# Learned estimates of DFT results

tetragonal Ba4La8V3N12 [I4/m, No. 87] by ML-r2SCAN meta-GGA => spin polarisation of current 1 %